monoclinic Fr5NaBr6 in C2/m, No. 12 by ML-r2SCAN+rVV10 -> electron band mass 0.33 m0
monoclinic B10H8CdCl4As2 in P21/c, No. 14 by ML-r2SCAN+rVV10 -> electron band mass 1.61 m0